Estimates, from a fitted model

For each compound: ML-estimated volume per atom [Å³]; ML-estimated Debye temperature [kelvin]; ML-estimated room-temperature thermal conductivity [W/(m K)]
AlCFeNb, 12.50 550 20
FTiZr [P-6m2, no. 187], 15.59 440 13
Al7P6H4O24, 11.88 530 3.5
K3AsH2P2S10, 23.9 200 1.0
Gd2SrB8O16, 10.18 590 4.6
NPd2Pb, 15.90 190 12
MnH8C5NBr3O [P21/c], 13.81 200 1.4
ZrInPd, 19.17 280 8